Surrogate-model predictions

{"compound": "WC-type MoP(0001) grown on tetragonal Ta₂Ni(110)", "method": "estimated r2SCAN+rVV10", "work of separation [J/m²]": 5.7}
{"compound": "P-6m2 WC(11-20) on Cmc21 Si2N2O(100)", "method": "estimated r2SCAN+rVV10", "remark": "this method failed a lab check: work of separation", "work of separation [J/m²]": 3.24}
{"compound": "tetragonal TaO₂(100) grown on cubic Nb₃Pt(110)", "method": "estimated r2SCAN+rVV10", "work of separation [J/m²]": 2.71}
{"compound": "cubic PrB₆(111) grown on tetragonal Ta₂Ni(211)", "method": "estimated r2SCAN+rVV10", "work of separation [J/m²]": 3.61}
{"compound": "hexagonal YCuO₂(11-22) grown on cubic GeTe(100)", "method": "estimated r2SCAN+rVV10", "work of separation [J/m²]": 0.73}
{"compound": "P4/mcc NbTe4(111) on C2/m Nb2Se(100)", "method": "estimated r2SCAN+rVV10", "work of separation [J/m²]": 1.25}
{"compound": "Cu₃Au(111)/Si-ended Mo₃Si(110)", "method": "estimated r2SCAN+rVV10", "remark": "this method has passed no lab check, and failed one on pairs that react", "work of separation [J/m²]": 2.81}
{"compound": "hexagonal Mo₂GaC(0001) grown on orthorhombic Nb₂B₃(010)", "method": "estimated r2SCAN+rVV10", "work of separation [J/m²]": 4.6}
{"compound": "cubic SrTiO₃(110) grown on tetragonal InGaP₂(112) [zincblende (110)]", "method": "estimated r2SCAN+rVV10", "work of separation [J/m²]": 1.22}
{"compound": "rock-salt PaAs(100) grown on aragonite-type NdBO₃(011)", "method": "estimated r2SCAN+rVV10", "remark": "this method failed a lab check: work of separation", "work of separation [J/m²]": 1.13}
{"compound": "trigonal IrGe₄(10-11) grown on C15 NdMg₂(100)", "method": "estimated r2SCAN+rVV10", "work of separation [J/m²]": 2.45}
{"compound": "CsCl-type PrHg(111) grown on hexagonal MoTe₂(0001)", "method": "estimated r2SCAN+rVV10", "remark": "this method failed a lab check: work of separation", "work of separation [J/m²]": 1.06}
{"compound": "hexagonal Ti₂InN(0001) grown on cubic CdTe(110)", "method": "estimated r2SCAN+rVV10", "remark": "this method failed a lab check: work of separation", "work of separation [J/m²]": 2.2}
{"compound": "cubic RbBr(110) grown on tetragonal PbTiO₃(100)", "method": "estimated r2SCAN+rVV10", "work of separation [J/m²]": 0.54}
{"compound": "Cu(001)/ε-TaN-structured TaN(11−20)", "method": "estimated r2SCAN+rVV10", "remark": "this method has passed no lab check, and failed one on pairs that react", "work of separation [J/m²]": 2.12}
{"compound": "rutile IrO₂(100) grown on cubic SiGe(110)", "method": "estimated r2SCAN+rVV10", "remark": "this method failed a lab check: work of separation", "work of separation [J/m²]": 3.01}